Estimates, from a fitted model

For each compound: ML-estimated elastic constant C44 [gigapascals]; ML-estimated thermal conductivity [W/(m K)]; ML-estimated bulk modulus [gigapascals]; ML-estimated Debye temperature [K]; ML-estimated highest phonon frequency [cm⁻¹]
Mg0.9Ag0.1: 21, 81, 39.1, 340, 264
Nb0.9Ta0.1Zn1.97 [P6/mmm]: 90, 21.5, 153, 410, 307
TbMn4Al8: 71, 12.8, 104, 490, 394
WRh2O6: 110, 9.2, 239, 450, 806
TmMn2B2O: 110, 5.9, 164, 510, 775
Cd2FeCoSi2: 60, 11.2, 116, 360, 402
ZrSb3: 35, 11.0, 79, 270, 200
Rb0.1Tl0.9AuF6: 12, 1.01, 21.4, 160, 590
VPd: 120, 36.2, 191, 400, 257
AlBiOCl4: 9, 0.66, 19.2, 180, 760
Ge2P4S3O7: 9, 3.28, 11.6, 250, 985
CsBaF3: 14, 1.55, 36.6, 220, 265
MnNbMo: 77, 23.1, 213, 390, 315
Ti1.03Ni0.97: 48, 19.3, 142, 310, 250
ytterbium(II) fluoride (YbF2): 37, 2.72, 84, 320, 325
Cu0.95Zn0.05: 74, 239, 139, 350, 259